Provenance: each value below was estimated by a machine-learned model emulating the named method, and none was calculated or measured. Some random noise has been added.

The ML-HSE06 prediction for the neutral-pair binding energy (positive when the pair is more stable than its separate neutral parts) of the defect formed when a single B vacancy captures the F interstitial in cubic BN is 7.2 eV.
ML-HSE06 predicts the defect-pair binding energy for the 1NN complex of substitutional Ca on the Ti site with an interstitial Nb atom in rutile TiO2 (remark: all defects neutral) to be about 5.1 eV.
System: a complex of a single Te atom replacing O and a single Sc interstitial at nearest-neighbour separation in TiO2 (I41/amd) (remark: all defects neutral); functional: ML-HSE06; defect-defect binding energy: about 1.0 eV.
The entry for P on the Ga sublattice and the Sb_As substitutional defect side by side in In0.5Ga0.5As, with In and Ga in alternate (001) planes (the real alloy is mostly random) records the ML-HSE06 pair binding strength (energy by which the neutral pair lies below its separate neutral constituents) as 0.46 eV.
Result for Cu occupying one La site paired with the Ti_i defect at nearest-neighbour distance in LaAlO3 (R-3c), ML-HSE06 level, complex binding energy (sum of the two neutral formation energies minus that of the neutral pair): 8.84 eV.
In the ML-HSE06 description of an extra Mo atom between lattice sites in the first coordination shell of substitutional H on the As site in InGaAs2, the pair binding energy (energy of the isolated neutral defects minus that of the neutral pair) is 2.21 eV.
Checked the ML-HSE06 pairing energy (isolated neutral defects minus neutral pair, positive if bound) for the Sr_Hf substitutional defect paired with interstitial vanadium at nearest-neighbour distance in HfSiO4 (I41/amd) and got about 6.85 eV.
The pair binding energy (energy of the isolated neutral defects minus that of the neutral pair) that ML-HSE06 assigns to an interstitial B atom directly beside interstitial Li in MgO is about 2.0 eV.
System: the Ta_B substitutional defect immediately neighbouring C at a site normally held by N in BN (P63/mmc); functional: ML-HSE06; neutral binding energy (referenced to the two isolated neutral defects, positive if pairing is favoured): 4.2 eV.
